These calculated values have been blurred a little, so none is exact

* molybdenite (molybdenum disulfide) [P6₃/mmc], fluorine atom occupying a sulfur lattice site next to an oxygen atom occupying a sulfur lattice site: approximate hybrid DFT (HSE06) binding energy (positive if they attract) (between neutral defects) 0.47 eV